GaSb/In0.625Al0.1875Ga0.1875As0.4375Sb0.5625 on In0.875Al0.125As(001) / ML-HSE06+SOC (remark: this method failed a lab check) / hole barrier from the first layer into the second 0.24 eV
Na4GeO4 in P-1, N on O's site / ML-HSE06 hybrid DFT (remark: further charges may be stable) / transition level above valence band (0/-1) 3.16 eV